A fitted model's guesses.

With ML-HSE06 with spin–orbit coupling, we obtain for the GaP/Al<sub>0.9375</sub>In<sub>0.0625</sub>P heterojunction, pseudomorphic on GaP<sub>0.9375</sub>Sb<sub>0.0625</sub>(110) (remark: this method failed a lab check) a conduction-band offset (In<sub>0.0625</sub>Al<sub>0.9375</sub>P minus GaP) of -0.55 eV. With ML-r2SCAN with HSE06 band edges, we obtain for a substitutional La impurity at the Ba site (La<sub>Ba</sub>) in monoclinic BaCa(CO<sub>3</sub>)<sub>2</sub> (barium calcium carbonate) (#11) (at the chemical potential limit most favorable to the defect) (remark: further charges may be stable) a formation energy (E<sub>F</sub> = E<sub>g</sub>/2) of 0.86 eV. Calculations on the Ga<sub>0.8125</sub>In<sub>0.1875</sub>As/Ga<sub>0.5625</sub>In<sub>0.4375</sub>P heterojunction, pseudomorphic on InP(001) with ML-HSE06 with spin–orbit coupling (remark: this method failed a lab check) yield a valence-band offset (In<sub>0.1875</sub>Ga<sub>0.8125</sub>As minus In<sub>0.4375</sub>Ga<sub>0.5625</sub>P) of 0.33 eV. With ML-r2SCAN meta-GGA, we obtain for amorphous WO<sub>3</sub>-GeO<sub>2</sub>-P<sub>2</sub>O<sub>5</sub> (molar ratio 41.7:39.3:19) (remark: a learned potential made the glass) a static dielectric constant of 7.05.